## cubic Pd(100) contact on rhombohedral MoS₂(0001)
ML-r2SCAN+rVV10 with HSE06 band edges results
remark: this method failed a lab check
Schottky barrier height for electrons: 0.73 eV